Surrogate-model predictions

Formula & Method & Remark & Interfacial work of separation [J/m2] \\
\hline
PdGe(011) deposited on MgSiAs2(100) & ML-predicted r²SCAN+rVV10 & this method failed a lab check: work of separation & 1.5 \\
Ba2MgWO6(100) deposited on PrScO3(101) & ML-predicted r²SCAN+rVV10 & - & 2.4 \\
RuB2(110) deposited on BiOI(001) & ML-predicted r²SCAN+rVV10 & this method failed a lab check: work of separation & 0.4 \\
V3B2(110) deposited on Cs2O(10-14) & ML-predicted r²SCAN+rVV10 & this method failed a lab check: work of separation & 1.9 \\
CuAu(101) on O-ended PdCoO2(0001) (delafossite structure) & ML-predicted r²SCAN+rVV10 & this method has passed no lab check, and failed one on pairs that react & 2.7 \\
R-3m LiPb(01-12) on Fm-3m Co2MnSi(110) & ML-predicted r²SCAN+rVV10 & - & 1.9 \\
ScPt3(110) deposited on LaSn3(110) & ML-predicted r²SCAN+rVV10 & - & 3.5 \\
P63/mmc AuSn(10-11) on I4/m Ti4O5(001) & ML-predicted r²SCAN+rVV10 & - & 1.4 \\
Ag(111) deposited on LaH2(111) & ML-predicted r²SCAN+rVV10 & - & 1.6 \\
I4/mmm Pt2Si(100) on Cmc21 Sr2Nb2O7(010) & ML-predicted r²SCAN+rVV10 & this method failed a lab check: work of separation & 1 \\
PbClF(001) deposited on BaZrO3(100) & ML-predicted r²SCAN+rVV10 & - & 0.8 \\
F-43m CdTe(100) on P4/nmm PbClF(001) & ML-predicted r²SCAN+rVV10 & - & 0.2 \\
LaMg(100) deposited on NiSi2(111) & ML-predicted r²SCAN+rVV10 & - & 2.9 \\
P6/mmm TaB2(10-11) on P4/mbm V3B2(100) & ML-predicted r²SCAN+rVV10 & - & 4.4 \\
MoP2(010) deposited on TiB(001) & ML-predicted r²SCAN+rVV10 & - & 2.9 \\
Sr2PdO3(001) deposited on RbTmS2(10-14) & ML-predicted r²SCAN+rVV10 & - & 0.8 \\